Machine-learning estimates, not calculations

With ML-predicted r2SCAN+rVV10, we obtain for Pnma SrNbO₃ (010) on F-43m AlP (100) (remark: this method failed a lab check: work of separation) a work of separation W_sep of 2.12 J m-2.
Calculations on Pbcn W₂C (010) on P-3m1 Ge₂As₂Te₅ (0001) with ML-predicted r2SCAN+rVV10 (remark: this method failed a lab check: work of separation) yield a work of separation W_sep of 2.01 J m-2.
With ML-predicted r2SCAN+rVV10, we obtain for the Sn-ended Ti₂SnC (0001) (211 MAX structure)/Na (110) interface (remark: this method has passed no lab check, and failed one on pairs that react) a work of separation W_sep of 1.4 J m-2.
With ML-predicted r2SCAN+rVV10, we obtain for P6₃/mmc Cr₂AlC (0001) on Fm-3m NaCl (100) (remark: this method failed a lab check: work of separation) a work of separation W_sep of 0.35 J m-2.
Calculations on Pnma FeB (110) on Fd-3m ZnRh₂O₄ (110) with ML-predicted r2SCAN+rVV10 (remark: this method failed a lab check: work of separation) yield a work of separation W_sep of 3.19 J m-2.
Calculations on Fd-3m LaMg₂ (100) on R-3m Ti₈C₅ (01-12) with ML-predicted r2SCAN+rVV10 yield a work of separation W_sep of 2.17 J m-2.
With ML-predicted r2SCAN+rVV10, we obtain for Fm-3m Cu (110) on Pm-3n Nb₃Te (111) a work of separation W_sep of 3.85 J m-2.
With ML-predicted r2SCAN+rVV10, we obtain for I-4 Cu₂ZnSnSe₄ (100) on P4/nmm ThOSe (001) a work of separation W_sep of 0.43 J m-2.
With ML-predicted r2SCAN+rVV10, we obtain for P6₃/mmc AuSn (10-10) on I4₁/amd WB (112) a work of separation W_sep of 1.81 J m-2.
Calculations on Im-3m Cs (110) on Pa-3 PdAs₂ (100) with ML-predicted r2SCAN+rVV10 yield a work of separation W_sep of 1.11 J m-2.
With ML-predicted r2SCAN+rVV10, we obtain for P6/mmm YSi₂ (10-11) on P-3m1 SrMg₂As₂ (0001) (remark: this method failed a lab check: work of separation) a work of separation W_sep of 0.95 J m-2.
Calculations on Immm V₃B₄ (110) on Fm-3m ThGe (100) with ML-predicted r2SCAN+rVV10 yield a work of separation W_sep of 3.03 J m-2.
Calculations on Cmmm BiTi8O7(010) on P21/m HfSe3(101) with ML-predicted r2SCAN+rVV10 (remark: this method failed a lab check: work of separation) yield a work of separation W_sep of 0.74 J m-2.
Calculations on I-4 BPO₄ (100) on Pnnm CaBr₂ (010) with ML-predicted r2SCAN+rVV10 yield a work of separation W_sep of 0.68 J m-2.
Calculations on P-4m2 AlInAs2(100) [zincblende (110)] on Pnnm FeAs2(101) with ML-predicted r2SCAN+rVV10 yield a work of separation W_sep of 1.37 J m-2.
Calculations on P-62m CaAgAs (0001) on R-3m RbNdS₂ (0001) with ML-predicted r2SCAN+rVV10 yield a work of separation W_sep of 0.7 J m-2.
With ML-predicted r2SCAN+rVV10, we obtain for Pnma Ni₂Si (001) on P4/mbm V₃B₂ (100) a work of separation W_sep of 5.22 J m-2.
With ML-predicted r2SCAN+rVV10, we obtain for I4/mmm TiAl₃ (001) on C2/m Ga₄GeO₈ (20-1) (remark: this method failed a lab check: work of separation) a work of separation W_sep of 1.17 J m-2.
With ML-predicted r2SCAN+rVV10, we obtain for Fm-3m CsH(100) on F-43m HfPdSn(100) a work of separation W_sep of 1.24 J m-2.
With ML-predicted r2SCAN+rVV10, we obtain for I4₁md TaAs (103) on Ibam Ba₂ZnBi₂ (110) (remark: this method failed a lab check: work of separation) a work of separation W_sep of 1 J m-2.
With ML-predicted r2SCAN+rVV10, we obtain for P4/mbm V₃B₂ (110) on Pm-3n V₃Ge (110) a work of separation W_sep of 6.44 J m-2.
With ML-predicted r2SCAN+rVV10, we obtain for I4/mcm TiSb₂ (112) on P6₃mc ZnO (0001)A (remark: this method failed a lab check: work of separation) a work of separation W_sep of 1.95 J m-2.
With ML-predicted r2SCAN+rVV10, we obtain for Fm-3m Pt (100) on Fd-3m LaRh₂ (110) a work of separation W_sep of 4.02 J m-2.
With ML-predicted r2SCAN+rVV10, we obtain for Cmcm CaTi₂O₄ (001) on I-42m Zr₃GeO₈ (001) (remark: this method failed a lab check: work of separation) a work of separation W_sep of 2.12 J m-2.